Within ML-r²SCAN+rVV10 with HSE06 band edges, Si3N4(10−10) (α-silicon nitride type) covered by Ir(001) is found to have an E_c − E_F at the interface of 4.21 eV.
Within ML-r²SCAN+rVV10, amorphous Ti-S-Ga-Sb (21 at.% S, 19 at.% Ga and 13 at.% Sb, balance Ti) (remark: a learned potential made the glass) is found to have a per-atom formation energy of -0.69 eV/atom.